Estimates for ideal, clean interfaces

ML-predicted r2SCAN+rVV10 predicts that a film of P4/nmm BiOCl(001) on Fd-3m MgAl2O4(100) has a work of separation of 1.08 J/m2.
ML-predicted r2SCAN+rVV10 predicts that a film of P-3m1 Ge2Sb2Te5(0001) on I4_1/amd GdVO4(100) has a work of separation of 0.3 J/m2.
ML-predicted r2SCAN+rVV10 gives Fm-3m TaC(100) on P6/mmm LaCu2(0001) a work of separation of 2.26 J/m2.
ML-predicted r2SCAN+rVV10 gives a film of P6/mmm VB2(10-12) on P6/mmm YGa2(0001) a work of separation of 3.18 J/m2.
ML-predicted r2SCAN+rVV10 gives Tl(0001) on N-ended MoN(11−20) (δ-MoN structure) (remark: this method has passed no lab check, and failed one on pairs that react) a work of separation of 0.85 J/m2.
ML-predicted r2SCAN+rVV10 gives a film of Fd-3m NdPt2(110) on I4/mmm Na2HgO2(110) (remark: this method failed a lab check: work of separation) a work of separation of 2.04 J/m2.
ML-predicted r2SCAN+rVV10 gives a film of Cmcm TaB(001) on P-31m SrSb2O6(10-11) (remark: this method failed a lab check: work of separation) a work of separation of 3.03 J/m2.
ML-predicted r2SCAN+rVV10 predicts that a film of Fm-3m ScB12(100) on I4/mmm Gd2BiO2(001) has a work of separation of 3.11 J/m2.
ML-predicted r2SCAN+rVV10 predicts that a film of P6_3/mmc Hf(0001) on Pnma LaRhO3(100) (remark: this method failed a lab check: work of separation) has a work of separation of 6.43 J/m2.
ML-predicted r2SCAN+rVV10 gives a film of P6/mmm MgB2(10-11) on P-6m2 NbN(10-10) a work of separation of 2.41 J/m2.
ML-predicted r2SCAN+rVV10 predicts that Pnma CoB(210) on Pnma SrNbO3(010) has a work of separation of 2.49 J/m2.
ML-predicted r2SCAN+rVV10 predicts that Li(110) on HfSiO4(100) (zircon structure) (remark: this method failed a lab check: a work of adhesion's change between two substrates) has a work of separation of 1.15 J/m2.
ML-predicted r2SCAN+rVV10 predicts that P42/mnm Ti2N(110) on P63/mmc PdTe(10-11) has a work of separation of 3.65 J/m2.
ML-predicted r2SCAN+rVV10 predicts that the B-terminated W2B(001)–CuAu(101) interface (remark: this method has passed no lab check, and failed one on pairs that react) has a work of separation of 3.07 J/m2.
ML-predicted r2SCAN+rVV10 predicts that a film of Pm-3m FeRh(100) on I4_1/amd Mo2N(001) has a work of separation of 4.63 J/m2.
ML-predicted r2SCAN+rVV10 predicts that the SnO2(101)–AgMg(110) interface (remark: this method failed a lab check: a work of adhesion's change between two substrates) has a work of separation of 2.56 J/m2.
ML-predicted r2SCAN+rVV10 gives a film of P6/mmm TiB2(0001) on P6_3/mmc BN(0001) (remark: this method failed a lab check: work of separation) a work of separation of 1.2 J/m2.
ML-predicted r2SCAN+rVV10 predicts that Fddd Sc2Te3(001) on I-42d SiO2(001) has a work of separation of 1.1 J/m2.
ML-predicted r2SCAN+rVV10 predicts that a film of Im-3m Ta(110) on I4/mmm MoSi2(110) has a work of separation of 4.94 J/m2.
ML-predicted r2SCAN+rVV10 predicts that a film of Pm-3n Nb3Sn(100) on Pm-3m Ti3AlC(100) has a work of separation of 3.26 J/m2.
ML-predicted r2SCAN+rVV10 predicts that a film of P2_1/m Ta2Se3(10-1) on C2/m Ti8Se3(001) has a work of separation of 1.53 J/m2.
ML-predicted r2SCAN+rVV10 gives a film of P4_2/mnm IrO2(101) on Fm-3m Ir(100) a work of separation of 3.53 J/m2.
ML-predicted r2SCAN+rVV10 gives a film of Fm-3m Pb(111) on Fd-3m Bi2Ir2O7(111) a work of separation of 1.46 J/m2.
ML-predicted r2SCAN+rVV10 predicts that a film of Pnma Ni3B(001) on Fm-3m CaS(100) (remark: this method failed a lab check: work of separation) has a work of separation of 1.67 J/m2.
ML-predicted r2SCAN+rVV10 gives a film of P6_3/mmc Ta2GaC(0001) on P4/nmm SmSF(001) (remark: this method failed a lab check: work of separation) a work of separation of 2.59 J/m2.
ML-predicted r2SCAN+rVV10 predicts that a film of Pm-3n V3Si(110) on Pa-3 RuTe2(100) (remark: this method failed a lab check: work of separation) has a work of separation of 3.07 J/m2.
ML-predicted r2SCAN+rVV10 predicts that Fm-3m Co2MnGe(111) on Fm-3m Rb2PbCl6(111) (remark: this method failed a lab check: work of separation) has a work of separation of 1.77 J/m2.
ML-predicted r2SCAN+rVV10 predicts that F-43m GaSb(110) on Fm-3m CaF2(110) has a work of separation of 0.26 J/m2.
ML-predicted r2SCAN+rVV10 predicts that the LaB6(111)–Hf(0001) interface (remark: this method has passed no lab check, and failed one on pairs that react) has a work of separation of 3.06 J/m2.
ML-predicted r2SCAN+rVV10 predicts that a film of Pm-3m ErMg(100) on Pm-3m ScAl3(110) has a work of separation of 2.38 J/m2.
ML-predicted r2SCAN+rVV10 gives a film of I-4 InPS4(100) on R-3m RbNdS2(10-14) a work of separation of 0.32 J/m2.
ML-predicted r2SCAN+rVV10 gives a film of Fd-3m PrMg2(110) on Pnma ZrPtGe(100) a work of separation of 2.93 J/m2.